Estimates, from a fitted model

# ML-estimated bulk modulus K [gigapascals]; ML-estimated atomic volume [Å^3]
Tm14.1Ho0.9S22 is 78 23.0
Mn3V6SO20 is 72 12.73
CCr2 is 242 9.58
Ni0.01RuPb0.99O3 is 183 12.31
Ti0.94C0.06Cr2O8 is 40.3 14.32
CaPt0.0875Cu1.6625P2 is 86 16.22
Cd0.4755Mn0.4755Cu0.0141Se is 51 26.4
NaSc0.8Y0.2Cl4 is 18.0 26.4
Rb2SeBr6 is 16.1 32.4
Li2.4In0.8Ag0.768Au0.032 is 37.5 17.89
NbClO2 is 35.1 17.43
K3LaCl6 is 17.4 32.2
Cs5SmMn6S10 is 29.3 27.9
K2CrH2I5O is 13.1 30.3
Sb0.96Co0.04 is 45.7 29.0
Sb0.01P0.99 is 26.0 19.92